# Machine-learning estimates for materials that may not exist

AgAsLa (P6$_3$/mmc) was studied in ML-r2SCAN, where its reflectance at the dip equals 38 %.
Co$_3$In$_3$MgTi (P$\bar{4}$2m) was studied in ML-r2SCAN, where its reflectance at the dip equals 51 %.
Within ML-r2SCAN, FeNaPd$_2$ (P4/mmm) is found to have a reflectance at the dip of 53 %.
Within ML-r2SCAN, IrSc$_4$Zn$_{12}$ (Im$\bar{3}$m) is found to have a reflectance at the dip of 44 %.
Within ML-r2SCAN, CoCr$_6$ (C2/m) is found to have a reflectance at the dip of 53 %.
BiMn$_3$V$_4$ (Pmmm) was studied in ML-r2SCAN, where its reflectance at the dip equals 47 %.
Within ML-r2SCAN, LaSr$_2$Ti$_2$ (P2$_1$/m) is found to have a reflectance at the dip of 52 %.
Within ML-r2SCAN, AgIr$_5$Ti$_6$ (Cm) is found to have a reflectance at the dip of 50 %.